Estimates, from a fitted model

For each compound: ML-estimated band gap [electronvolts]; ML-estimated volume per atom [Å³]; ML-estimated melting point T_m [K]; ML-estimated bulk modulus K [GPa]; ML-estimated energy of formation [eV/atom]
Ba8Al3Bi7B12O41 | 3.41, 13.44, 1330, 65, -2.6
Ru₀.₉₈Fe₀.₀₂As₂ | 0.76, 16.47, 1459, 150, -0.37
Gd6Ag3Ge2BiTe14 | 0.76, 28.9, 1252, 45.0, -1.0
In₀.₀₃TePb₀.₉₇ | 0.34, 33.2, 1168, 40.4, -0.36
Cu1.92Zn0.98Ge0.18Si0.8075S0.0425Se4 | 1.93, 21.3, 1217, 73, -0.50
La₂Ni₂Se₂O₃ | 0.92, 16.34, 1767, 84, -2.2
Mn₀.₀₃Ni₀.₉₇O | 3.70, 9.13, 2100, 191, -1.3
YSiAgO₄ | 4.10, 13.11, 1580, 118, -2.8
NaAlO₁.₃₇Se₀.₆₃ | 4.11, 16.37, 1463, 58, -2.4
Na₀.₃K₀.₇Si | 1.67, 29.3, 828, 18.6, -0.13
Nd₃CoSbSe₇ [#173] | 1.01, 24.5, 1416, 57, -1.5
HF0.9Cl0.1 | 10.18, 10.81, 163, 9.5, -1.5
Zr₀.₅Pd₀.₅Se₂ | 0.73, 22.6, 1280, 40.4, -0.9
Li₃ScO₄ | 4.03, 9.34, 1511, 92, -2.5
Ce₈Bi₂S₁₅ | 1.37, 24.6, 1811, 67, -2.0
Tl₃Sb₂Br₉ | 2.43, 33.9, 634, 16.5, -0.77
CH₅N₂InBr₃ | 3.02, 16.94, 504, 11.6, -0.49
CdTe0.8O0.2 | 1.07, 29.1, 1159, 46.4, -0.60
RbSnCl₃ [#11] | 3.52, 31.7, 560, 15.8, -1.6
ZnCoSeO | 1.83, 16.29, 1468, 66, -1.0
Co₀.₇₉Zn₀.₂₁TiO₃ [#148] | 2.14, 10.40, 1670, 185, -2.5
Sr₂Cu₁.₉₅Ag₀.₀₅ZrS₅ | 1.50, 20.8, 1466, 61, -1.6
Rb₀.₃Cs₀.₇GdZnS₃ | 3.63, 26.7, 1540, 33.1, -1.8
NaMgAg3SbP | 1.00, 21.7, 945, 45.4, -0.28